ML estimates.

Calculations on orthorhombic Ba3Cr2TePtO14 in Pmma, no. 51 with ML-DFT-r2SCAN yield a TD derived from the average phonon frequency of 700 K.